# Machine-learning estimates for materials that may not exist

| Compound | Symmetry | Theory | Remark | Result |
|---|---|---|---|---|
| InZr4N2As | P-6m2 | ML-DFT (r2SCAN) | - | plasma frequency 3.27 eV |
| Sc in the Ti matrix (T = 900 K) | - | ML-DFT (r2SCAN) | - | free energy of segregation to grain boundaries -0.11 eV |
| Sn-terminated Zr2SnC(0001) covered by Pt(001) | - | ML-r²SCAN+rVV10 | this method failed a lab check | work of separation 4.29 J/m² |
| Mg8BN5 | R-3m | ML-DFT (r2SCAN) | - | plasma frequency 2.18 eV |